Estimates, from a fitted model

Actually the ML-estimated static dielectric constant of Sm₀.₆₂Sr₀.₃₈MnO₃ is 23.8. Recall that the ML-estimated dielectric constant of Eu₂Ti₂Si₂O₁₁ is 14.9.